Values estimated by a neural network for possibly hypothetical materials (not first-principles results).

Formula & Symmetry & System & Method & Remark & Result \\
\hline
BiGa$_2$Au$_9$ & P6/mmm, no. 191 & - & ML-r2SCAN & - & ΔH$_f$ 0.0 eV atom⁻¹ \\
PdSn$_3$ on an α-Ga$_2$O$_3$ (0001) substrate & - & - & ML-r2SCAN & - & γ$_{int}$ 1.1 J m⁻² \\
Rb$_2$WO$_6$Te & Pc, no. 7 & - & ML-r2SCAN & without LO-TO splitting & highest Γ-point phonon frequency 923 cm⁻¹ \\
Rh$_2$SrSb$_2$ & P2$_1$/c, no. 14 & - & ML-PBEsol & - & intrinsic resistivity at 300 K 57 μΩ cm \\
junction between β-AlGaO$_3$ and β-(Al$_{0.75}$In$_{0.25}$)$_2$O$_3$, pseudomorphic on β-Ga$_2$O$_3$(010) & - & - & an ML model of a dielectric-dependent hybrid with spin–orbit coupling & this method failed a lab check & VBO (first layer − the second layer) 0.2 eV \\
MnB on an AlGaN$_2$ (0001) substrate & - & - & ML-r2SCAN with HSE06 band edges & this method failed a lab check & Schottky barrier to the conduction band 1.9 eV \\
tetragonal W$_5$Si$_3$ (100) on top of tetragonal BiOF (001) & - & - & ML-r2SCAN+rVV10 & this method failed a lab check & work per unit area to separate the interface into two free surfaces 1.0 J m⁻² \\
V (110) contact to HfS$_2$ monolayer & - & - & ML-r2SCAN+rVV10 & - & unrelaxed work of separation W$_{sep}$ 2.9 J m⁻² \\
TaAuSe & Pnma, no. 62 & - & ML-r2SCAN+rVV10 & - & predicted energy band gap 0.0 eV \\
InCo$_3$Cu$_4$O$_8$ & P2/m, no. 10 & - & ML-r2SCAN+U & - & incompressibility 177 GPa \\
orthorhombic PbO (100)/kesterite Cu$_2$ZnSnS$_4$ (100) heterojunction & - & - & ML-r2SCAN+rVV10 with HSE06 band edges & - & VBO (film − the substrate) 0.6 eV \\
Ag$_3$O (130) surface & Cmcm, no. 63 & - & ML-r2SCAN & - & DFT-r2SCAN CO adsorption energy -1.1 eV \\
fluorite CaF$_2$ (111) on top of orthorhombic LaScO$_3$ (100) & - & - & ML-r2SCAN+rVV10 & this method failed a lab check & work per unit area to separate the interface into two free surfaces 1.2 J m⁻² \\
Pd & R$\bar{3}$m, no. 166 & single gold impurity atom & ML-r2SCAN+rVV10 & - & impurity solution energy relative to its pure element -0.1 eV \\
orthorhombic In$_2$Ba$_2$O$_5$ & - & substitutional Mg impurity at the In site (MgIn) & ML-r2SCAN with HSE06 band edges & further charges may be stable & (0/-1) defect level above the top of the valence band 0.5 eV \\
junction between In$_{0.4375}$Ga$_{0.5625}$As$_{0.9375}$Sb$_{0.0625}$ and InAlAs (In content 50%), pseudomorphic on InAs(001) & - & - & ML-HSE06 with spin–orbit coupling & this method failed a lab check & CBO (second layer − the first layer) 0.5 eV \\